Estimates from a network trained on simulations for materials that may not exist (not first-principles results)

Compound & Space group & Theory & B$_0$ [GPa] \\
\hline
perovskite CrMn$_2$SbO$_6$ & - & ML-r2SCAN+U & 188 \\
PaAgF$_6$ & P4$_2$/m & ML-r2SCAN+rVV10 & 43 \\